These calculated values have been blurred a little, so none is exact

- hafnon (HfSiO₄), P(Si)-N(O) associate: approximate hybrid DFT (HSE06) complex binding energy (neutral pair from neutral constituents, positive means attraction) 5.33 eV
- HfO₂ (Pca2₁), Va(O)-Si(Hf) associate: approximate hybrid DFT (HSE06) complex binding energy (Si(Hf)²⁻ + Va(O)⁰ ⇌ (Si(Hf)–Va(O))²⁻, positive means attraction) 0.8 eV
- 2H-WS₂ (P6₃/mmc), Mo(W)-C(S) associate: approximate hybrid DFT (HSE06) complex binding energy (neutral pair from neutral constituents, positive means attraction) -0.58 eV
- ZnTe, interstitial H diffusion, singly positive: approximate DFT (r2SCAN) migration energy (E_m) for three-dimensional transport 0.23 eV
- GaP, Zn(Ga)-Si(Ga) associate: approximate hybrid DFT (HSE06) complex binding energy (Si(Ga)⁺ + Zn(Ga)⁻ ⇌ (Si(Ga)–Zn(Ga))⁰, positive means attraction) 0.86 eV
- ordered Hf₀.₅Zr₀.₅O₂ (Pc), Mg(Hf)-La(Hf) associate, alloy in an ordered configuration: approximate hybrid DFT (HSE06) (3-/-) defect level above the top of the valence band 1.46 eV
- Si₂N₂O (Cmc2₁), Va(Si)-Va(O) associate: approximate hybrid DFT (HSE06) (remark: v_O–v_Si(-3) may not be converged; v_Si(-3) may not be converged; v_Si can rearrange into a lower defect) complex binding energy (Va(O)⁰ + Va(Si)³⁻ ⇌ (Va(O)–Va(Si))³⁻, positive means attraction) 2.8 eV
- GaN, P(N)-Be(Ga) associate: approximate hybrid DFT (HSE06) (remark: Be_Ga–P_N can rearrange into a lower defect) complex binding energy (Be(Ga)⁰ + P(N)⁺ ⇌ (Be(Ga)–P(N))⁺, positive means attraction) 1.81 eV
- Si, Hᵢ-Ga(Si) associate: approximate hybrid DFT (HSE06) complex binding energy (Fermi energy at the valence band edge, positive means attraction) 0.41 eV
- MgO (Fm-3m), Ga on Mg's site next to Sc on Mg's site: approximate hybrid DFT (HSE06) complex binding energy (neutral pair from neutral constituents, positive means attraction) 1.22 eV
- 2H-MoS₂, Hᵢ-Va(S) associate: approximate hybrid DFT (HSE06) complex binding energy (neutral pair from neutral constituents, positive means attraction) 2.63 eV
- cuprite Cu₂O (Pn3̄m), interstitial Ca diffusion, doubly positive: approximate DFT (r2SCAN) migration energy (E_m) for three-dimensional transport 0.23 eV